Surrogate-model predictions

{"compound": "VB (010) on an YSi (001) substrate", "method": "ML-r²SCAN+rVV10", "work of interfacial separation [J m⁻²]": 3.33}
{"compound": "PbF2 (110) covered by RuAl (110)", "method": "ML-r²SCAN+rVV10", "remark": "this method failed a lab check: a work of adhesion's change between two substrates", "work of separation (WoS) [J m⁻²]": 0.84}
{"compound": "Bi2Ir2O7 (100) on a La2Sn2O7 (100) substrate", "method": "ML-r²SCAN+rVV10", "remark": "this method failed a lab check: work of separation", "work of interfacial separation [J m⁻²]": 3.16}
{"compound": "Bi2O3 (010) covered by Ti (0001)", "method": "ML-r²SCAN+rVV10", "remark": "this method failed a lab check: a work of adhesion's change between two substrates", "work of separation (WoS) [J m⁻²]": 3.57}
{"compound": "Ru (10-10) on a Cu2CdSiSe4 (010) substrate", "method": "ML-r²SCAN+rVV10", "remark": "this method failed a lab check: work of separation", "work of interfacial separation [J m⁻²]": 1.98}
{"compound": "VIr3 (100) on a ZrS (001) substrate", "method": "ML-r²SCAN+rVV10", "work of interfacial separation [J m⁻²]": 2.69}
{"compound": "CaCd2As2 (10-11) on a B (11-20) substrate", "method": "ML-r²SCAN+rVV10", "work of interfacial separation [J m⁻²]": 1.55}
{"compound": "HfGe2 (010) on a LaCu2 (10-10) substrate", "method": "ML-r²SCAN+rVV10", "work of interfacial separation [J m⁻²]": 2.88}